Within ML-r2SCAN, RhPtCuCr in F4̄3m, #216 is found to have a bare plasma frequency ωpl of 3.07 eV.

Within ML-r2SCAN, Ca₇Sc₂O₁₀ in C2/m, #12 (remark: without LO-TO splitting) is found to have a highest Γ-point phonon frequency of 570 cm⁻¹.

the ZnS₀.₆₈₇₅Te₀.₃₁₂₅/In₀.₂₅Al₀.₀₆₂₅Ga₀.₆₈₇₅As heterojunction, pseudomorphic on InP(001) was studied in ML-HSE06 + SOC (remark: this method failed a lab check), where its CBO (In₀.₂₅Al₀.₀₆₂₅Ga₀.₆₈₇₅As relative to ZnS₀.₆₈₇₅Te₀.₃₁₂₅) equals -0.51 eV.

Sc₀.₅₉Sn₀.₄₁O₁.₇₁ glass was studied in ML-r²SCAN+rVV10 (remark: a learned potential made the glass), where its mass density (ρ) equals 5.10 g cm⁻³.

silicon magnesium oxynitride glass (Mg/(Si+Mg) = 0.28, N/(N+O) = 0.32) was studied in ML-r2SCAN (remark: a learned potential made the glass), where its estimated electronic band gap taking tail states into account equals 3.45 eV.

ordered MgSe₀.₂S₀.₈ in I4̄m2, #119 was studied in ML-r2SCAN, where its ion-clamped dielectric constant (r²SCAN) equals 3.87.

the Si₀.₇₅Ge₀.₂₅/Hg₀.₀₆₂₅Zn₀.₉₃₇₅Se heterojunction, pseudomorphic on Ge(110) was studied in ML-HSE06 + SOC (remark: this method failed a lab check), where its CBO (Hg₀.₀₆₂₅Zn₀.₉₃₇₅Se relative to Si₀.₇₅Ge₀.₂₅) equals 0.15 eV.

Within ML-r²SCAN+rVV10, C₂H₅NS in P2₁/c, #14 (remark: without LO-TO splitting) is found to have a highest Γ-point phonon frequency of 3394 cm⁻¹.

S₀.₄₇Sb₀.₃₇In₀.₁₆ glass was studied in ML-r²SCAN+rVV10 (remark: a learned potential made the glass), where its mass density (ρ) equals 4.85 g cm⁻³.

the β-Ga₂O₃/β-AlGaO₃ heterojunction, pseudomorphic on β-In₀.₂₅Ga₁.₇₅O₃(001) was studied in an ML model of a dielectric-dependent hybrid + SOC (remark: this method failed a lab check), where its CBO (β-AlGaO₃ relative to β-Ga₂O₃) equals 0.85 eV.

the In₀.₃₇₅Ga₀.₆₂₅As/AlP heterojunction, pseudomorphic on InP(001) was studied in ML-HSE06 + SOC (remark: this method failed a lab check), where its CBO (AlP relative to In₀.₃₇₅Ga₀.₆₂₅As) equals 0.24 eV.

Ge(111) contacted by NiGa was studied in ML-r²SCAN with HSE06 band edges (remark: this method failed a lab check), where its ΦBn equals 0.61 eV.

CdGa4Sb4Se in Cm was studied in ML-HSE06, where its high-frequency dielectric constant equals 12.1.

the TbN(100)/hexagonal MoTe₂(0001) heterojunction was studied in ML-r²SCAN+rVV10 with HSE06 band edges (remark: 4f levels left out), where its VBO (TbN relative to MoTe₂) equals 0.69 eV.

Ti₆CaBi₂ in P2, #3 was studied in ML-r2SCAN, where its bare plasma frequency ωpl equals 1.21 eV.

The (101̄3) surface of BeAl₆GeAs₈ in P3̄m1, #164 was studied in ML-r2SCAN, where its surface energy γ equals 0.73 J/m^2.